This document contains no calculations or measurements, only machine-learned estimates of what each named method would give. Some random noise has been added.

The ML-estimated HSE06 data give the interstitial binding energy (relative to the existing neutral cluster and a distant neutral interstitial, positive if bound) for Nb at an interstitial site held at the TeV complex in germanium as 2.59 eV.
In the case of interstitial Pd in the interfacial region of amorphous SiO2/Si(001) (remark: an idealized interface; a learned potential made the glass), the bulk-to-interface transfer energy (dopant energy at the best interface site minus that in the semiconductor) from ML-estimated r2SCAN is 0.19 eV.
The predicted pairwise binding energy for Cl at a site normally held by O with interstitial Cl as its nearest neighbour in In2O3 (remark: all defects neutral), using ML-estimated HSE06, is about 1.99 eV.
The entry for Al3Sc(111) on WSi-ended W5Si3-type W5Si3(110) with 0.85 ML of F where the two meet (remark: not checked against measurements) records the ML-estimated r2SCAN impurity-modified work of separation as 0.80 J/m².
For reference, the ML-estimated HSE06 binding energy (cost of moving the two defects far apart, all species neutral) for the first-neighbour pair formed by one N atom in place of a host Sb atom and Al at an interstitial site in zinc-blende GaSb is 2.5 eV.
The ML-estimated HSE06 value of the pairwise binding energy for diamond with interstitial Cl sitting right next to substitutional Ge on the C site (remark: all defects neutral) is 1.9 eV.
The ML-estimated HSE06 functional places the defect-pair binding energy for the Re-on-Mg substitution adjacent to an interstitial Al atom in rock-salt MgO (remark: all defects neutral) at 3.53 eV.
We consider a single O interstitial at an interface site in the Ga (α-gallium)/Si(110) stack (remark: an idealized interface), for which the ML-estimated r2SCAN segregation energy (dopant energy at the best interface site minus that inside the semiconductor) is -0.4 eV.
The ML-estimated r2SCAN result for the interface segregation energy of one Te atom in place of a host Si atom where amorphous In0.8Nb0.2O1.7 meets Si(001) (remark: an idealized interface; a learned potential made the glass) is -2.0 eV.
The ML-estimated r2SCAN value of the segregation energy (final minus initial energy as the dopant leaves the semiconductor interior for the best interface site) for a single Fe interstitial where Sb meets Si(111) (remark: an idealized interface) is -0.9 eV.
If ML-estimated HSE06 is used for one Al atom in place of a host Si atom paired with interstitial Zn at nearest-neighbour distance in SiGe, ordered as zinc blende (the real alloy is random), the resulting association energy (energy released on pairing, with all species neutral) is 2.1 eV.
As for Sn(100) on MoB(110) (α-MoB structure) with N at 0.83 monolayer coverage trapped beneath the film (remark: this method has passed no lab check, and failed one on pairs that react), the relaxed work of adhesion with ML-estimated r2SCAN+rVV10 comes out at 0.95 J/m².
ML-estimated r2SCAN interfacial work of separation (both surfaces relaxed, impurity retained by the one that binds it more strongly) for a layer of Ni(001) on a substrate of rock salt-type TiN(001) with 5.0 atoms/nm² of Cr sandwiched between them (remark: not checked against measurements): about 3.23 J/m².
